compound, symmetry, case, functional, remark, result
trigonal CaMg2Bi2 (0001) with a hexagonal V2AlC (0001) overlayer, -, -, ML-r2SCAN+rVV10 with HSE06 band edges, this method failed a lab check, n-type barrier height 0.14 eV
tetragonal Cu4Sb2S, I4/mmm, -, ML-r2SCAN, -, incompressibility 82 GPa
Bi-II, -, dilute limit of Ru doping, ML-r2SCAN+rVV10, -, solution enthalpy referenced to the pure solute element 1.94 eV
"interface of Zn0.1875Cd0.0625Mg0.75Te with Hg0.6875Cd0.3125S0.125Se0.0625Te0.8125, coherently strained to (110)-oriented InSb", -, -, ML-HSE06 + SOC, this method failed a lab check, valence-band offset (first layer minus the second layer) -0.73 eV
single-layer α-In2Se3 (octahedral In down) contacted by Rh (110), -, -, ML-r2SCAN+rVV10 with HSE06 band edges, this method failed a lab check, n-type barrier height -0.23 eV
bilayer MnS, -, -, ML-r2SCAN+rVV10, this method failed a lab check, work of adhesion (W_ad) 0.381 J m⁻²
single-layer GaTe contacted by NiSi2 (110), -, -, ML-r2SCAN+rVV10, -, unrelaxed work of separation W_sep 0.34 J m⁻²
film of L12 NbRh3 (100) on hexagonal Hf (10-10), -, -, ML-r2SCAN+rVV10, this method failed a lab check, ideal work of separation (W_sep) 5.54 J m⁻²
ZrTa/a-ZrO2, -, -, ML-r2SCAN, a learned potential made the glass; this method failed a lab check, "Φ_m,eff 3.75 eV"
rhombohedral Ba3SrZn2W2O12, R3m, Al_Sr, ML-HSE06, further charges may be stable, transition level ε(0/+) measured from the VBM 3.67 eV
monoclinic Na2B2SeS3, C2, -, ML-r2SCAN, -, static ε_r 9.2
melt-quenched amorphous Sr0.33Hf0.23Nb0.23Ta0.21O1.89, -, -, ML-r2SCAN+rVV10, a learned potential made the glass, E 79 GPa